{"formula": "GaAs/Hg0.0625Zn0.9375S0.5625Te0.4375 on GaAs(001)", "xc": "ML-HSE06+SOC", "remark": "this method failed a lab check", "valence-band edge of GaAs above that of Hg0.0625Zn0.9375S0.5625Te0.4375 [eV]": 0.36}
{"formula": "AlAs0.6875Sb0.3125/Si0.75Ge0.25 heterojunction, coherently strained to (001)-oriented InP", "xc": "ML-HSE06+SOC", "remark": "this method failed a lab check", "valence-band edge of AlAs0.6875Sb0.3125 above that of Si0.75Ge0.25 [eV]": -0.35}
{"formula": "In0.6875Al0.3125P/In0.25Al0.75As0.75P0.25 heterojunction, coherently strained to (001)-oriented InP", "xc": "ML-HSE06+SOC", "remark": "this method failed a lab check", "valence-band edge of In0.6875Al0.3125P above that of In0.25Al0.75As0.75P0.25 [eV]": -0.15}
{"formula": "Si0.34375Ge0.65625/Si0.9375Ge0.0625 on Si(110)", "xc": "ML-HSE06+SOC", "remark": "this method failed a lab check", "valence-band edge of Si0.34375Ge0.65625 above that of Si0.9375Ge0.0625 [eV]": 0.65}